Approximate values from a learned model for known or invented materials (not first-principles results).

We ran ML-r2SCAN meta-GGA on Cd3Cu6Ge3Te4Se2S6 in C2 and found that its conduction-band density-of-states effective mass is 0.095 m₀.

We ran ML-r2SCAN meta-GGA on Be2 Br1 Hg2 I5 in P-3 and found that its frequency of the strongest IR mode is 511 cm^-1.